According to ML-r2SCAN meta-GGA, Ba8Hf3Ta4O24(0001) [P-3m1] has an ionisation energy of 4.94 eV.

At the ML-DFT (PBEsol) level, Mg2SiTiN4(010) [Pc] shows an ionisation energy of 4.55 eV.

At the ML-r2SCAN meta-GGA level, the (100) surface of B2S3 [Imm2] shows an ionisation energy of 6.17 eV.

According to ML-r2SCAN+U, AlGa2Ni2SbO9(010) [Cmmm] has an ionisation energy of 6.97 eV.

According to ML-r2SCAN+rVV10, LiHg2InS4(101) [I-42m] has an ionisation energy of 6.11 eV.

At the ML-r2SCAN+U level, MgCoFe2Ti3(PO4)6(01-1) [P1] shows an ionisation energy of 5.37 eV.

According to ML-r2SCAN+rVV10, the (20-21) surface of P2O3 [P321] has an ionisation energy of 6.14 eV.

According to ML-r2SCAN+rVV10, ordered Sn0.5Si0.5Cl3(11-20) [R-3m] has an ionisation energy of 7.48 eV.

At the ML-r2SCAN meta-GGA level, CaCuSi4SbOs2(102) [P2_1] shows an ionisation energy of 4.44 eV.

According to ML-r2SCAN+rVV10, the (10-12) surface of Y2AgAuS4 [P-6m2] has an ionisation energy of 5.49 eV.

At the ML-r2SCAN+rVV10 level, Sc3VP2O12(010) [Pmc2_1] shows an ionisation energy of 7.98 eV.

At the ML-r2SCAN meta-GGA level, C15H8F3NO2(010) [Cc] shows an ionisation energy of 5.61 eV.

At the ML-r2SCAN+U level, the (010) surface of LiCo11Cu2As2O20 [P-1] shows an ionisation energy of 5.40 eV.

At the ML-r2SCAN+rVV10 level, ordered Cs1.5Rb0.5AuAs(001) [Pm] shows an ionisation energy of 1.55 eV.

At the ML-r2SCAN+D4 level, the (010) surface of KAuCl3 [P21/c] shows an ionisation energy of 6.36 eV.

At the ML-r2SCAN meta-GGA level, the (001) surface of Cs2WO4 [I4/mmm] shows an ionisation energy of 3.37 eV.